Provenance: each value below was estimated by a machine-learned model emulating the named method, and none was calculated or measured. Some random noise has been added.

At the surrogate r2SCAN+rVV10 level, the relaxed work of adhesion for the interface between Al(111) and Hf-terminated HfB$_2$(0001) containing 6.7 atoms of Cl per square nanometre (remark: this method has passed no lab check, and failed one on pairs that react) is about 0.62 J m-2.
In this work, the relaxed work of adhesion for Ti(0001) bonded to NbO(110) with 8.0e14 atoms/cm² of S in between (remark: not checked against measurements) at the surrogate DFT (r2SCAN) level is 2.2 J m-2.
The surrogate r2SCAN+rVV10 data give the interfacial work of separation (both surfaces relaxed, impurity retained by the one that binds it more strongly) for Fe(110)/RuSi(110) with F at a dose of 4.2e14 cm^-2 between film and substrate (remark: this method has passed no lab check, and failed one on pairs that react) as 2.3 J m-2.
Based on surrogate DFT (r2SCAN), the work of separation (relaxed, with the impurity staying on whichever surface gives the lower energy) for MoO$_2$(100) coated with Cu(111), with 8.5 atoms/nm² of Cl at the boundary (remark: not checked against measurements) is estimated at 0.5 J m-2.
For a system consisting of Cu(111) bonded to BaO-terminated BaZrO$_3$(001) with 1.3e15 atoms/cm² of H in between (remark: not checked against measurements), the surrogate DFT (r2SCAN) interfacial work of separation is 0.8 J m-2.
The surrogate DFT (r2SCAN) data give the separation energy per unit area (after relaxation, impurity kept on the side that minimizes the energy) for Mo-terminated MoB$_2$(0001) coated with Au(111), with H at a dose of 9.1e14 cm^-2 at the boundary (remark: not checked against measurements) as about 1.9 J m-2.
Note that the surrogate r2SCAN+rVV10 relaxed film-substrate work of separation for Ir(001) bonded to IrO$_2$(101) with S at a coverage of 0.90 ML in between (remark: this method has passed no lab check, and failed one on pairs that react) is 0.7 J m-2.
Q: What is the surrogate r2SCAN+rVV10 relaxed separation work (lower of the values for leaving the impurity on the film or on the substrate) for CuZn(110) in contact with Ni$_2$B(101) across an interface containing S at a dose of 9.4e14 cm^-2 (remark: this method has passed no lab check, and failed one on pairs that react)? A: 1.5 J m-2.
Our surrogate r2SCAN+rVV10 estimate of the film-substrate work of separation (including relaxation, with the impurity remaining on the surface where it is more stable) for tetragonal zirconia-structured HfO$_2$(001) covered first with B at 0.67 monolayer coverage and then with Al(111) (remark: this method failed a lab check: a work of adhesion's change between two substrates) is 1.47 J m-2.
What does surrogate r2SCAN+rVV10 give for the work of separation (relaxed separated slabs minus the joined interface, per unit area, with the impurity on its preferred side) of the Mo(110)/Mo$_2$N(001) interface with 10.2 atoms of C per square nanometre (remark: this method has passed no lab check, and failed one on pairs that react)? 3.2 J m-2.
If surrogate r2SCAN+rVV10 is used for the Al(001)/C49-structured TiSi$_2$(001) boundary decorated with 6.3 atoms of N per square nanometre (remark: this method has passed no lab check, and failed one on pairs that react), the resulting relaxed separation energy per unit area is 1.6 J m-2.
The surrogate r2SCAN+rVV10 functional places the relaxed adhesion energy (work per area to split the interface, minimized over which surface keeps the impurity) for K(110)/TiAl-terminated Ti$_3$AlC(001) with F at 12.3 atoms per nm² between film and substrate (remark: this method has passed no lab check, and failed one on pairs that react) at 0.5 J m-2.
The surrogate r2SCAN+rVV10 data give the interfacial work of separation (both surfaces relaxed, impurity retained by the one that binds it more strongly) for Ga(010) bonded to Y$_2$O$_3$(110) with H at an areal density of 11.4 nm^-2 in between (remark: this method failed a lab check: a work of adhesion's change between two substrates) as 0.9 J m-2.
In the surrogate r2SCAN+rVV10 description of MoB$_2$(01$\bar{1}$2) coated with CoAl(110), with 10.8 Al atoms per square nanometre at the boundary (remark: this method has passed no lab check, and failed one on pairs that react), the relaxed work of adhesion is about 3.54 J m-2.
At the surrogate DFT (r2SCAN) level, the interfacial work of separation (both surfaces relaxed, impurity retained by the one that binds it more strongly) for Al$_3$Sc(111) on HfSi(210) with a sheet density of 5.7e14 C atoms per cm² trapped beneath the film (remark: not checked against measurements) is 2.72 J m-2.
